Compound & Space group & System & Method & Remark & Transition level above valence band (0/-1) [eV] \\
\hline
tetragonal AgInSnTe4 & I-4 & V(In) & ML-r2SCAN+rVV10 with HSE06 band edges & further charges may be stable & 0.3 \\
monoclinic Rb2CrSe3 & C2/m & Se(Rb) & ML-r2SCAN+rVV10 with HSE06 band edges & further charges may be stable & 0.9 \\